Estimates for ideal, clean interfaces

At the ML-r2SCAN+rVV10 level, R-3c InF3(01-12) on P63/mmc InGaO3(0001) shows a work of separation of 1.4 J/m².
According to ML-r2SCAN+rVV10, PrHg(111) covered by LaCd(100) has a work of separation of 1.87 J/m².
According to ML-r2SCAN+rVV10, lead selenide (100) covered by Ba2BiSbO6(01-12) has a work of separation of 0.63 J/m².
At the ML-r2SCAN+rVV10 level, Ba2ZnN2(110) covered by Y2BiO2(001) (remark: this method failed a lab check: work of separation) shows a work of separation of 1.44 J/m².
At the ML-r2SCAN+rVV10 level, Co2MnGa(110) covered by calcium(100) shows a work of separation of 2.29 J/m².
According to ML-r2SCAN+rVV10, calcium peroxide (001) covered by Pt2Ge(10-11) (remark: this method failed a lab check: work of separation) has a work of separation of 1.11 J/m².
According to ML-r2SCAN+rVV10, KTbS2(10-14) covered by neodymium diselenide (100) has a work of separation of 0.96 J/m².
At the ML-r2SCAN+rVV10 level, AlB2-type yttrium disilicide (11-20) covered by Hf3Ge2(110) shows a work of separation of 2.58 J/m².
According to ML-r2SCAN+rVV10, Pm-3m YMg(100) on P-3m1 MgCl2(0001) (remark: this method failed a lab check: work of separation) has a work of separation of 0.28 J/m².
At the ML-r2SCAN+rVV10 level, Fd-3m LuIr2(100) on I4/m Hf5Te4(110) shows a work of separation of 2.4 J/m².
According to ML-r2SCAN+rVV10, ruthenium aluminide (110) covered by BaPd(010) has a work of separation of 1.61 J/m².
At the ML-r2SCAN+rVV10 level, Im-3m Fe(111) on P2/c GdTaO4(010) (remark: this method failed a lab check: work of separation) shows a work of separation of 1.52 J/m².
At the ML-r2SCAN+rVV10 level, magnesium iodide (0001) covered by copper(100) (remark: this method failed a lab check: work of separation) shows a work of separation of 0.35 J/m².
At the ML-r2SCAN+rVV10 level, Pm(0001) covered by ScPt(111) shows a work of separation of 2.79 J/m².
According to ML-r2SCAN+rVV10, barium selenide (100) covered by K2MgH4(001) has a work of separation of 0.28 J/m².
At the ML-r2SCAN+rVV10 level, InGaAs2(001) [zincblende (100)] covered by PdHg(101) (remark: this method failed a lab check: work of separation) shows a work of separation of 1.21 J/m².
At the ML-r2SCAN+rVV10 level, Ba2Bi2O5(100) covered by tantalum monoboride (001) (remark: this method failed a lab check: work of separation) shows a work of separation of 1.93 J/m².
According to ML-r2SCAN+rVV10, MnPd(110) covered by sodium(110) has a work of separation of 1.46 J/m².
According to ML-r2SCAN+rVV10, PtAl(110) covered by ScRh3(110) has a work of separation of 3.85 J/m².
According to ML-r2SCAN+rVV10, Zr5Ge3(10-10) covered by Ta2AlC(0001) has a work of separation of 4.55 J/m².
At the ML-r2SCAN+rVV10 level, cadmium silicon arsenide (110) covered by AlGaAs2(112) [zincblende (110)] shows a work of separation of 1.62 J/m².
According to ML-r2SCAN+rVV10, gold(I) bromide (001) covered by fcc cobalt(100) (remark: this method failed a lab check: work of separation) has a work of separation of 0.88 J/m².
At the ML-r2SCAN+rVV10 level, I41/amd MoB(001) on R-3m Bi2Te2Se(0001) (remark: this method failed a lab check: work of separation) shows a work of separation of 0.77 J/m².
At the ML-r2SCAN+rVV10 level, P63/mmc Zn(0001) on Fm-3m ZrB12(111) shows a work of separation of 2.43 J/m².